Learned estimates of DFT results for known or invented materials

| formula | symmetry | case | method | remark | E_vac − E_VBM [eV] |
|---|---|---|---|---|---|
| (001)-oriented GaVO4 surface | I4_1/a, no. 88 | - | ML-r²SCAN | - | 8.3 |
| (310)-oriented ZnGaGeN3 surface | C222_1, no. 20 | - | ML-r²SCAN+rVV10 | - | 5.8 |
| Tm2TeS2 | F-43m | (110) surface | ML-r²SCAN | 4f levels left out | 5.5 |
| (010)-oriented Ba2PaBi3 surface | Fddd, no. 70 | - | ML-r²SCAN | - | 3.6 |